Estimates, from a fitted model

Columns: ML-estimated thermal conductivity λ [W/(m K)]; ML-estimated atomic volume [Å³ per atom]; ML-estimated polycrystalline Young's modulus [GPa]
C2/m Yb1.09Sc0.91Si2O7 4.87, 12.1, 200
AgZnP 1.75, 17.2, 100
Ho2PbO4 1.99, 15.4, 130
RbCsSe 0.72, 42, 16
Fm-3m Mg2Si0.69Ge0.31 3.90, 21, 110
YPdIn 13.1, 22, 80
Pbca MgSb 2.86, 27, 58
CaGe0.21Si0.79O3 2.36, 13.1, 120